Estimates for ideal, clean interfaces

We ran ML-predicted r2SCAN+rVV10 on Pm-3m HfRu(110) on P3121 Se(10-10) (remark: this method failed a lab check: work of separation) and found that its interface separation energy is 3 J m-2.